Estimated by a model fitted to DFT

formula, space group, case, method, result
diamond-cubic Ge, Fd-3m, Be_Ge-Te_Ge complex, ML-HSE06, binding energy when E_F lies at mid-gap 1.35 eV
diamond, -, manganese interstitial beside sulfur at a carbon site, ML-predicted HSE06, stabilization energy of the pair in S_C(+2) + Mn_i(+1) → S_C–Mn_i(+3) -1.66 eV
2H-aluminum nitride, -, C interstitial defect complexed with a vanadium interstitial defect, surrogate hybrid DFT (HSE06), binding energy (positive if they attract) (C_i(0) + vanadium_i(+2) → C_i–vanadium_i(+2)) 1.93 eV
MgO, Fm-3m, single F atom replacing O next to the S-on-O substitution, ML-estimated HSE06, stabilization energy of the pair in F_O(+1) + S_O(0) + 2 e⁻ → F_O–S_O(-1) 0.19 eV